A fitted model's guesses

Within ML-r2SCAN meta-GGA, triclinic W4GaY3S15 (space group P1) is found to have a valence-band hole effective mass of 3.0 m_e. the junction between ZnO and Al0.875In0.125N, strained to ZnO (0001) was studied in ML-HSE06 + SOC (remark: this method failed a lab check), where its CBM of In0.125Al0.875N relative to ZnO equals 1.0 eV.